# A fitted model's guesses for known or invented materials

We ran ML-DFT (r2SCAN) on non-crystalline FeNbB (atomic ratio Fe:Nb:B = 72:15:13) (remark: a learned potential made the glass) and found that its density is 7.70 g/cm³.